According to ML-r2SCAN meta-GGA, the Al2O3–Al3Be interface, interfacial oxygen 2 nm⁻² (remark: a learned potential made the glass) has an unrelaxed W_sep of 2.15 J/m^2.
At the ML-r2SCAN with HSE06's shift level, amorphous BaO-K2O (molar ratio 94.7:5.3) (remark: a learned potential made the glass; this method failed a lab check) shows an estimated band gap energy by the Tauc method of 3.32 eV.
At the ML-r2SCAN meta-GGA level, the (001) surface plane of Co5Ag7 [C2/m] shows a surface energy of 0.95 J/m^2.
According to ML-r2SCAN with hybrid band edges, amorphous Sc2O3 on AlGaAs2 (remark: a learned potential made the glass; this method failed a lab check) has an electron injection barrier of 1.23 eV.
According to ML-r2SCAN meta-GGA, Be3Cd3Te2Se4 [P-62c] has an E_form of -0.67 eV atom⁻¹.
According to ML-r2SCAN meta-GGA, Be6CaC2 [Immm] has an E_form of -0.07 eV atom⁻¹.
At the ML-r2SCAN with HSE06 band edges level, a La vacancy in La2NiOsO6 [R-3] (Δμ at the growth limit of lowest defect ΔHf) (remark: further charges may be stable) shows a ΔHf (EF = E_VBM + Eg/2) of 0.74 eV.
According to ML-r2SCAN+rVV10, a neutral S vacancy in CuCrZrS4 [Imma] (sulfur-rich environment) has a ΔEf of 3.04 eV.
At the ML-r2SCAN+rVV10 level, KRbHf3Te7 [P3] shows a hole effective mass of 0.53 m₀.
At the ML-r2SCAN+U level, lead(II) metavanadate (PbV2O6) [P-31m] shows a B0 of 119 GPa.
According to ML-r2SCAN meta-GGA, La12Sn2Ge3Se13 [P4_2/mmc] has a room-temperature resistivity of 52 μΩ-cm.
According to ML-r2SCAN+rVV10, YGa2 (11-20) with a Ti5Al2C3 (0001) overlayer, lattice match 2 (remark: this method failed a lab check) has a work of interfacial separation of 3.53 J/m^2.
According to ML-r2SCAN+rVV10, CsHoSe2 [P6_3/mmc] has a hole effective mass of 0.85 m₀.
According to ML-r2SCAN+rVV10 with HSE06 band edges, the Pd16S7 (110)/NiSi3P4 (100) contact (remark: this method failed a lab check) has a Schottky barrier to the conduction band of 0.55 eV.
According to ML-PBE0, N on the S site in AlGaBi2S2O4 [C2] (remark: further charges may be stable) has an ε(-/0) − Ev of 0.83 eV.
At the ML-r2SCAN meta-GGA level, the (100) surface of Hf3Sb [Pm-3n] shows an E_vac − EF of 3.54 eV.
At the ML-r2SCAN with hybrid band edges level, the P0.9Be0.1O2.35/4H-SiC heterojunction (remark: a learned potential made the glass; this method failed a lab check) shows an electron injection barrier of 4.67 eV.
According to ML-r2SCAN meta-GGA, YTeF [P4/nmm] has an electronic part of the relative permittivity at the r²SCAN level of 7.46.
At the ML-r2SCAN meta-GGA level, a dilute Pd solute in Al [Fm-3m] shows an impurity solution energy relative to its pure element of -1.48 eV.
At the ML-r2SCAN, quasi-harmonic to first order level, zirconium(IV) carbide (ZrC) [P-6m2] shows an average linear CTE at 300 K (r2SCAN) of 5.5 ×10⁻⁶ K⁻¹.
According to ML-HSE06 + SOC, the GaN/In0.0625Al0.1875Ga0.75N heterojunction on a (0001) AlN substrate (remark: this method failed a lab check) has an Ev(GaN) - Ev(In0.0625Al0.1875Ga0.75N) of 0.03 eV.
According to an ML model of a learned potential, amorphous Si70Ti17Ta13 oxide has a specific mass of 2.98 g/cm^3.
According to ML-r2SCAN and r2SCAN+rVV10, selenium monosulfide (SeS) [P2_12_12_1] has a low-frequency dielectric constant of 6.8.
According to ML-r2SCAN+rVV10 with HSE06 band edges, Fm-3m HfC(100) on Fm-3m BaSe(100) (remark: this method failed a lab check) has a Schottky barrier to the conduction band of 1.24 eV.
At the ML-r2SCAN meta-GGA level, the (010) surface of Mg2UReB4W4 [C2/c] shows an E_vac − EF of 3.73 eV.
At the ML-r2SCAN meta-GGA level, the (001) surface plane of Zr2IrPd5 [P4/mmm] shows an E_vac − EF of 4.42 eV.
According to ML-r2SCAN meta-GGA, LiTh2N3 [P6_3/mmc] has a hole effective mass of 1.15 m₀.
According to ML-r2SCAN meta-GGA, ScFePo [Pnma] has an electronic part of the relative permittivity at the r²SCAN level of 18.7.
According to ML-r2SCAN meta-GGA, the (103) surface plane of ZrTlH [P4/nmm] has a surface energy of 0.81 J/m^2.
According to ML-r2SCAN meta-GGA, MnGaN2 [Cm] has a room-temperature resistivity of 50 μΩ-cm.
At the ML-r2SCAN meta-GGA level, amorphous Ti50Si26P24 (remark: a learned potential made the glass; the modulus is about 15% above a fully relaxed glass's) shows a Young's modulus (Y) of 152 GPa.
According to ML-r2SCAN+rVV10, a neutral S vacancy in Rb2SCl4 [I4/mmm] (sulfur-rich environment) has a ΔEf of 1.00 eV.